Compound; Space group; Case; Functional; Valence band maximum below the vacuum level [eV]
O₈RhSbTa₂ (101̄); C2; -; ML-r2SCAN+rVV10; 5.87
RuS₄Zn₂ (001); Pbca; -; ML-r²SCAN; 5.29
HgMgO₂ (0001); R3̄m; -; ML-r2SCAN+rVV10; 5.69
C₄H₈BrNO₂ (103); P2₁2₁2₁; -; ML-r²SCAN; 6.18
schafarzikite-type zinc antimonite (110); -; -; ML-r²SCAN; 6.46
CdGaSiAs3; C2221; (110) surface; ML-r²SCAN; 5.28
Ba3Sc2O5Te; P4/mmm; (100) surface; ML-r²SCAN; 3.14
CuO₈SrW₂ (132); P1̄; -; ML-r²SCAN; 6.82